Machine-learning estimates, not calculations

monoclinic hafnium(IV) oxide, Fe_Hf-S_O pair / ML-estimated HSE / Eb for Fermi energy at mid-gap (positive means attraction) 0.89 eV